Machine-learning estimates, not calculations

| compound | system | theory | E_b (Fermi level at the conduction band minimum, energy cost of separating the pair) [eV] |
|---|---|---|---|
| ferroelectric orthorhombic HfO2 | Se(O)-Si(Hf) pair | surrogate DFT-HSE06 | 0.73 |